A fitted model's guesses:

When Ga$_{3}$La$_{2}$MgPd$_{4}$ [P-4m2, tetragonal] is calculated with ML-r2SCAN, the universal anisotropy index is 3.6. When CuMg$_{3}$Y$_{4}$ [P4/mmm, tetragonal] is calculated with ML-r2SCAN, the universal anisotropy index is 1.57. We ran ML-r2SCAN+rVV10 on Cd$_{3}$Te$_{4}$Zn [P-43m, cubic] and found that its universal anisotropy index is 0.96. When SrSb4Te3 [P4mm] is calculated with ML-r2SCAN+rVV10, the universal anisotropy index is 3.2. When As$_{2}$P$_{5}$Re$_{6}$SrV [Pmc2$_{1}$, orthorhombic] is calculated with ML-r2SCAN, the universal anisotropy index is 0.40. When Ca2YRhO6 [P21/c] is calculated with ML-r2SCAN, the universal anisotropy index is 0.30. We ran ML-r2SCAN on AuBa$_{3}$Sr [P2/c, monoclinic] and found that its universal anisotropy index is 0.73. When Al$_{2}$As$_{2}$Ca [R-3m, rhombohedral] is calculated with ML-r2SCAN+rVV10, the universal anisotropy index is 0.41. We ran ML-r2SCAN on AgMgPdSr [R3m, rhombohedral] and found that its universal anisotropy index is 0.33. We ran ML-r2SCAN on Cr2TeSe2 [Cmc21] and found that its universal anisotropy index is 0.46. We ran ML-r2SCAN+rVV10 on H$_{8}$I$_{6}$N$_{2}$Pt [Fm-3m, cubic] and found that its universal anisotropy index is 0.39. We ran ML-r2SCAN+rVV10 on MgCd3Se4 [I-42m] and found that its universal anisotropy index is 1.17. When Ga$_{3}$SiSr$_{2}$ [Fmmm, orthorhombic] is calculated with ML-r2SCAN, the universal anisotropy index is 0.282. We ran ML-r2SCAN+rVV10 on In$_{2}$Se$_{6}$TiZr$_{2}$ [C2/m, monoclinic] and found that its universal anisotropy index is 1.34. We ran ML-r2SCAN on Co$_{3}$Sn$_{2}$Y [P6/mmm, hexagonal] and found that its universal anisotropy index is 0.159. We ran ML-r2SCAN on La2Y4ScRh12 [P-1] and found that its universal anisotropy index is 0.63.